Approximate values: calculated results with some random noise added.

For reference, the approximate r2SCAN+rVV10 with HSE06 band edges VBO (MgTe2 − BaNiF6) for the MgTe2 (100)/BaNiF6 (10-10) interface is about 3.34 eV.
The segregation energy relative to the bulk obtained with approximate r2SCAN (Ansatz, on VASP's structure, k points: 4) for Se for Si in plane 3 (site 2, with 1 Ge and 3 Si as neighbours) at a contact of amorphous Ti0.33(Si,Ge)0.67 on Si0.5Ge0.5, sample 4 is about -1.0 eV.
Approximate r2SCAN+rVV10 with HSE06 band edges puts the CBO (Gd3NbO7 − Zn2V2O7) for the Gd3NbO7 (100)/Zn2V2O7 (021) interface (remark: 4f levels left out) at about 1.49 eV.
The approximate r2SCAN with HSE06 band edges p-type Schottky barrier for a Ta contact on Si (001) (remark: this method failed a lab check: a barrier's change between two contacts on one III–V crystal; this method failed a lab check: a barrier's change between two nitrides or other such compounds on Si or Ge) is 0.94 eV.
Entry for P in place of Ge or Si at the interface of Si0.5Ge0.5 on Si(001) (1.69×10¹⁴ per cm²) (remark: the alloy is an ordered stand-in): approximate DFT-r2SCAN dopant segregation energy (interface minus Si bulk) = about 0.01 eV.
The approximate DFT-r2SCAN functional places the (+2/+1) defect level above the top of the valence band for a substitutional N impurity at the O site paired with a substitutional B impurity at the Si site in α-quartz silica (remark: B_Si–N_O(+2) has rearranged away from the named sites; the host may rearrange around B_Si–N_O(+2)) at -0.72 eV.
We report the approximate DFT-r2SCAN solute-vacancy binding energy (positive when binding is favorable) for Ti migration by the vacancy mechanism in Cu (Fm-3m, fcc, on Cu's site, paired with a vacancy of Cu) as about 0.09 eV.
For reference, the approximate DFT-r2SCAN solute-vacancy binding energy (positive when binding is favorable) for W migration by the vacancy mechanism in Ti (P63/mmc, hcp, on Ti's site, paired with a vacancy of Ti) is 0.2 eV.
